ML estimates for known or invented materials (not first-principles results):

With ML-DD-RSH-CAM, we obtain for an O dopant on a F site (OF) in tetragonal Ca5Bi3F (I4/mcm) (remark: further charges may be stable) a (−1/0) defect level above the top of the valence band of 0.01 eV. With ML-HSE06, we obtain for a Mn vacancy defect (VMn) in monoclinic TlMn3S2 (C2/m) (remark: further charges may be stable) a (−1/0) defect level above the top of the valence band of 0.52 eV. With ML-DD-RSH-CAM, we obtain for an interstitial H atom (H_{i}) in trigonal CaSb2O6 (P-31m) (remark: further charges may be stable) a (−1/0) defect level above the top of the valence band of 6.39 eV. With ML-r²SCAN with HSE06 band edges, we obtain for C on N's site in SrHfN2 (R-3m) (remark: further charges may be stable) a (−1/0) defect level above the top of the valence band of 0.59 eV. With ML-DD-RSH-CAM, we obtain for a Mg dopant on an In site (MgIn) in orthorhombic In2O3 (Pbca) (remark: further charges may be stable) a (−1/0) defect level above the top of the valence band of 1.77 eV. Calculations on a Pb vacancy defect (VPb) in rhombohedral CaPbIn2O6 (R3) with ML-HSE06 (remark: further charges may be stable) yield a (−1/0) defect level above the top of the valence band of 2.03 eV. With ML-r²SCAN with HSE06 band edges, we obtain for a Ga dopant on a Sn site (GaSn) in rhombohedral Sr3SnS4 (R3m) (remark: further charges may be stable) a (−1/0) defect level above the top of the valence band of 0.76 eV. Calculations on an O vacancy defect (VO) in xenotime-type NdPO4 with ML-DD-RSH-CAM (remark: further charges may be stable; 4f levels left out) yield a (−1/0) defect level above the top of the valence band of 8.31 eV. With ML-HSE06, we obtain for a S antisite on the In site (SIn) in tetragonal Ag2InFeS4 (I-4) (remark: further charges may be stable) a (−1/0) defect level above the top of the valence band of 0.91 eV. With ML-r²SCAN with HSE06 band edges, we obtain for an As dopant on a Se site (AsSe) in monoclinic GeIrSe (P21) (remark: further charges may be stable) a (−1/0) defect level above the top of the valence band of 0.00 eV. With ML-DD-RSH-CAM, we obtain for an As vacancy defect (VAs) in triclinic Cd6SiSn2Ge3As12 (P-1) (remark: further charges may be stable) a (−1/0) defect level above the top of the valence band of 0.46 eV. Calculations on Mg on In's site in InSb (P63mc) with ML-r²SCAN+rVV10 with HSE06 band edges (remark: further charges may be stable) yield a (−1/0) defect level above the top of the valence band of 0.04 eV. With ML-r²SCAN+rVV10 with HSE06 band edges, we obtain for Ge on Mg's site in SrMg2As2 (P-3m1) (remark: further charges may be stable) a (−1/0) defect level above the top of the valence band of 1.79 eV. Calculations on C on O's site in SbO(AsO4) (P212121) with ML-r²SCAN with HSE06 band edges (remark: further charges may be stable) yield a (−1/0) defect level above the top of the valence band of 3.35 eV. Calculations on a Rb vacancy defect (VRb) in orthorhombic RbNa2BO3 (Pmmn) with ML-DD-RSH-CAM (remark: further charges may be stable) yield a (−1/0) defect level above the top of the valence band of 2.32 eV. Calculations on a F dopant on a S site (FS) in monoclinic NbS4 (C2/c) with ML-DD-RSH-CAM (remark: further charges may be stable) yield a (−1/0) defect level above the top of the valence band of 0.59 eV. With ML-r²SCAN with HSE06 band edges, we obtain for a Na vacancy defect (VNa) in hexagonal Na4CdInAs3 (P63mc) (remark: further charges may be stable) a (−1/0) defect level above the top of the valence band of 0.06 eV. Calculations on a Mg antisite on the S site (MgS) in tetragonal MgZnS2 (I-42d) with ML-HSE06 (remark: further charges may be stable) yield a (−1/0) defect level above the top of the valence band of 3.57 eV. Calculations on a Na antisite on the Fr site (NaFr) in cubic Fr2NaErCl6 (Fm-3m) with ML-r²SCAN+rVV10 with HSE06 band edges (remark: further charges may be stable; 4f levels left out) yield a (−1/0) defect level above the top of the valence band of 6.07 eV. With ML-r²SCAN+rVV10 with HSE06 band edges, we obtain for a Se vacancy defect (VSe) in cubic Na3PSe4 (I-43m) (remark: further charges may be stable) a (−1/0) defect level above the top of the valence band of 1.89 eV. Calculations on a Ba vacancy defect (VBa) in monoclinic Ba2BiTaS6 (C2/m) with ML-r²SCAN+rVV10 with HSE06 band edges (remark: further charges may be stable) yield a (−1/0) defect level above the top of the valence band of 0.30 eV. With ML-r²SCAN with HSE06 band edges, we obtain for a Cu dopant on a Ca site (CuCa) in orthorhombic BaCaO2 (Pnma) (remark: further charges may be stable) a (−1/0) defect level above the top of the valence band of 2.31 eV. With ML-HSE06, we obtain for V on Ca's site in CaMg2As2 (P-3m1) (remark: further charges may be stable) a (−1/0) defect level above the top of the valence band of 1.60 eV. With ML-HSE06, we obtain for a P interstitial (P_{i}) in orthorhombic Al7InP8 (Pmm2) (remark: further charges may be stable) a (−1/0) defect level above the top of the valence band of 1.36 eV.